These calculated values have been blurred a little, so none is exact

approximate HSE06 predicts that a Ti_Hf substitution beside Si replacing a Hf atom in o-HfO2 in Pca21 has a transition level for 0/-1 relative to the VBM of 3.82 eV.